Machine-learning estimates, not calculations

Within ML-estimated r²SCAN+rVV10, Tm$_2$O$_2$S(0001) [P$\bar{3}$m1] covered by Al$_2$TiO$_5$(011) [Cmcm] is found to have a work of interfacial separation of 1.21 J/m2.
Within ML-estimated r²SCAN+rVV10, La$_2$BiO$_2$(101) [I4/mmm] covered by Ti$_5$Al$_2$C$_3$(0001) [R$\bar{3}$m] is found to have a work of interfacial separation of 2.44 J/m2.
P42/mnm IrO2(100) on Ama2 Sr2GeSe4(100) was studied in ML-estimated r²SCAN+rVV10 (remark: this method failed a lab check: work of separation), where its work of interfacial separation equals 0.85 J/m2.
Within ML-estimated r²SCAN+rVV10, BaTe$_3$(101) [P$\bar{4}$2$_1$m] covered by BaCl$_2$(001) [Pnma] is found to have a work of interfacial separation of 0.51 J/m2.
Within ML-estimated r²SCAN+rVV10, the interface between CuZn(110) and polar orthorhombic hafnia-type HfO$_2$(110) (remark: this method failed a lab check: a work of adhesion's change between two substrates) is found to have a work of separation (WoS) of 1.34 J/m2.
NbC(100) [Fm$\bar{3}$m] covered by TaO$_2$(110) [P4$_2$/mnm] was studied in ML-estimated r²SCAN+rVV10, where its work of interfacial separation equals 1.11 J/m2.
Within ML-estimated r²SCAN+rVV10, WS$_2$(0001) [P6$_3$/mmc] covered by Pd$_2$Si(11$\bar{2}$1) [P$\bar{6}$2m] (remark: this method failed a lab check: work of separation) is found to have a work of interfacial separation of 0.58 J/m2.
ZrOS(110) [P2$_1$3] covered by Pt(111) [Fm$\bar{3}$m] was studied in ML-estimated r²SCAN+rVV10 (remark: this method failed a lab check: work of separation), where its work of interfacial separation equals 1.82 J/m2.